These calculated values have been blurred a little, so none is exact

- hexagonal BN [#194], interstitial gold diffusion, 1- charge state: approximate HSE06 migration energy in the (0 0 1) plane 0.82 eV